Rough figures, taken from calculations and perturbed at random.

Modelling Ca on Zr's site next to Ti on Zr's site in monoclinic ZrO2 (P21/c) (remark: the host may rearrange around Ca_Zr–Ti_Zr(+1); a lower state of Ca_Zr–Ti_Zr(+1) may be missing; the host may rearrange around Ca_Zr–Ti_Zr(0)) with approximate r2SCAN meta-GGA, one finds that the (0/+1) CTL above the VBM is about 0.25 eV.
Here the minimum energy found with respect to the nearest pair for charge +1 and defect–defect distance 4.37 Å for a defect pair of silicon incorporated on the aluminum sublattice and boron incorporated on the aluminum sublattice in AlN is given by approximate r2SCAN meta-GGA as 0.00 eV.
Approximate r2SCAN meta-GGA puts the E_seg (relative to bulk GaN) for interstitial Cu at the In₀.₂₅Ga₀.₇₅N/GaN(0001) interface (0.95×10¹⁴/cm²) at about -0.4 eV.
In this work, the migration barrier for 3D percolation for Ge migration by the interstitial mechanism in GaAs (F-43m, zinc-blende, charge 0) at the approximate HSE06 hybrid DFT level is about 0.79 eV.
